At the ML-r2SCAN, from the Fermi surface level, In$_{4}$ZrN$_{4}$ (I4/m, no. 87) shows a mean plasma frequency of 3.5 eV.